Machine-learning estimates, not calculations

monoclinic HfO2, substitutional In on the Hf site next to the Te_O substitutional defect by ML-HSE06 (remark: shallow levels aren't counted) → location of ε(+1/-1) above the valence band edge 2.25 eV
HfZrO4 (Pc), complex of gallium substituting for zirconium and sodium at a zirconium site, an ordered alloy by surrogate HSE06 → binding energy (positive if they attract) (Ga_Zr(0) + Na_Zr(0) → Ga_Zr–Na_Zr(0)) 1.1 eV